Mo6Nb5Zr [P4/mmm] by ML-r2SCAN meta-GGA -> imaginary part of the interband dielectric function at 2 eV 18.9
LiNiSn [F-43m] by ML-r2SCAN meta-GGA -> imaginary part of the interband dielectric function at 2 eV 7.3
La3SrTe4 [Cmmm] by ML-r2SCAN+rVV10 -> imaginary part of the interband dielectric function at 2 eV 2.35
Cr15Ga2Y2 [R-3m] by ML-r2SCAN meta-GGA -> imaginary part of the interband dielectric function at 2 eV 22.3